Surrogate-model predictions for materials that may not exist (not simulated directly):

Ba2Pd3ZnSn4 (P-4m2, tetragonal) by ML-r²SCAN -> reflectance (450 nm) 39 %
Rb2TeO3 (P-3) by ML-r²SCAN -> electron polaron binding 167 meV
Sr20Ge11 (I4/mmm, tetragonal) by ML-r²SCAN -> states at the Fermi level 0.18 per eV per atom
K2Sr3Cr3CoO15 (P-1, triclinic) by ML-r²SCAN shifted to the HSE06 gap -> refractive index at 589 nm (along c) 2.1
Zr3V4Si6Mo3C2 (Cmme, orthorhombic) by ML-r²SCAN -> universal anisotropy index 0.08
K3Rb6TaV2Te3Se9 (R3m, rhombohedral), P_Se center, in the growth that favours it most by ML-r²SCAN with HSE06 band edges (remark: further charges may be stable) -> formation energy with Fermi level at valence band top (charge -1) 2.3 eV
Cs3Rb15Sr2Np10Se30 (P-1) by ML-r²SCAN+rVV10 shifted to the HSE06 gap -> refractive index at 589 nm 2.4
SnSbSe2 (R-3m, rhombohedral) by ML-r²SCAN+rVV10 -> states at Fermi level with spin-orbit coupling 0.44 per eV per atom